{"compound": "Ba₇As₆O₂₄", "space_group": "P-1, No. 2", "method": "ML-r²SCAN+U", "elastic constant (C12) [GPa]": 35}